Q: What does ML-r2SCAN+rVV10 give for MoGa31Y7Sb16Te8Se in Cm, no. 8?
A: The lead of parallel spins over the best other order is -3 meV per magnetic atom.

Q: What does ML-r2SCAN+U give for Zr7WMn8O32 in C2, no. 5?
A: The lead of parallel spins over the best other order is -2 meV per magnetic atom.

Task: estimate the ML-r2SCAN result for UPd6Si in P4/mmm, no. 123.
Answer: lead of parallel spins over the best other order -5 meV per magnetic atom

Task: estimate the ML-r2SCAN result for NiZrO3 in P21, no. 4.
Answer: lead of parallel spins over the best other order -43 meV per magnetic atom

Task: estimate the ML-r2SCANh result for CdMoSn4O8 in F-43m.
Answer: lead of parallel spins over the best other order -3 meV per magnetic atom

Task: estimate the ML-r2SCAN+rVV10 result for LiCuF9 in Pc.
Answer: lead of parallel spins over the best other order -3 meV per magnetic atom

Q: What does ML-r2SCAN+U+rVV10 give for Fe4As2O9 in P321, no. 150?
A: The lead of parallel spins over the best other order is -143 meV per magnetic atom.

Task: estimate the ML-r2SCAN+rVV10 result for Al2Cr2Pt6S9 in P-4m2.
Answer: lead of parallel spins over the best other order -21 meV per magnetic atom

Q: What does ML-r2SCAN+U give for CdMnLa4O8 in F-43m, no. 216?
A: The lead of parallel spins over the best other order is -3 meV per magnetic atom.

Q: What does ML-r2SCAN give for Mg5Ni7O16 in Cmm2, no. 35?
A: The lead of parallel spins over the best other order is -6 meV per magnetic atom.

Q: What does ML-r2SCAN give for Fe2Co5La in Pbam, no. 55?
A: The lead of parallel spins over the best other order is 62 meV per magnetic atom.

Q: What does ML-r2SCAN give for Sc8Ti4Cu3Se6 in P4mm, no. 99?
A: The lead of parallel spins over the best other order is -5 meV per magnetic atom.